Rough figures, taken from calculations and perturbed at random

Compound	Symmetry	Case	Theory	Hopping barrier for long-range diffusion (within the (0 0 1) plane) [eV]
GaN	P63mc	-2 state of vacancy-assisted Si on Ga sites (with V_Ga), wurtzite	approximate HSE06	3.55